| Formula | Method | Remark | per-atom formation energy [eV/atom] |
|---|---|---|---|
| amorphous As17Sb19Te64 | ML-r2SCAN+rVV10 | a learned potential made the glass | 0.07 |
| amorphous Te-Ga-In (30 at.% Ga and 4 at.% In, balance Te) | ML-r2SCAN+rVV10 | a learned potential made the glass | -0.22 |
| amorphous Sb-Se-Al (39 at.% Se and 16 at.% Al, balance Sb) | ML-r2SCAN+rVV10 | a learned potential made the glass | -0.33 |
| amorphous Si-N-O (45 at.% N and 6 at.% O, balance Si, 2.881 g/cm3) | ML-r2SCAN+rVV10 | a learned potential made the glass | -1.03 |
| amorphous silicon lanthanum hafnium oxide (Si0.44La0.3Hf0.26O1.85) | ML-r2SCAN+rVV10 | a learned potential made the glass | -3.43 |
| amorphous In-Sr-O (cation ratio In:Sr = 77:23) | ML-r2SCAN+rVV10 | a learned potential made the glass | -2.03 |
| melt-quenched amorphous SiO<sub>2</sub>-La<sub>2</sub>O<sub>3</sub>-MgO-P<sub>2</sub>O<sub>5</sub> (molar ratio 57.1:25.3:13:4.5) | ML-r2SCAN+rVV10 | a learned potential made the glass | -3.32 |
| amorphous Hf40Zr33Si27 oxide | ML-r2SCAN+rVV10 | a learned potential made the glass | -3.48 |
| amorphous tin silicon gallium oxide (Sn0.59Si0.23Ga0.18O1.91) | ML-r2SCAN+rVV10 | a learned potential made the glass | -2.02 |
| amorphous B-N (24 at.% N, balance B, 2.450 g/cm3) | ML-r2SCAN+rVV10 | a learned potential made the glass | -0.29 |
| amorphous S-Ge-Sb-Te (34 at.% Ge, 24 at.% Sb and 6 at.% Te, balance S) | ML-r2SCAN+rVV10 | a learned potential made the glass | -0.07 |
| amorphous tantalum magnesium aluminum oxide (Ta0.59Mg0.33Al0.08O1.925) | ML-r2SCAN+rVV10 | a learned potential made the glass | -3.05 |
| Ta-Ni-La glass (28 at.% Ni and 19 at.% La, balance Ta) | ML-r²SCAN | a learned potential made the glass | 0.07 |
| amorphous Mg55Si45 oxynitride with 53% N | ML-r2SCAN+rVV10 | a learned potential made the glass | -1.98 |
| amorphous Te-Ta-O (cation ratio Te:Ta = 84:16) | ML-r2SCAN+rVV10 | a learned potential made the glass | -1.44 |
| amorphous Mo56Al44 oxynitride with 41% N | ML-r2SCAN+rVV10 | a learned potential made the glass | -1.97 |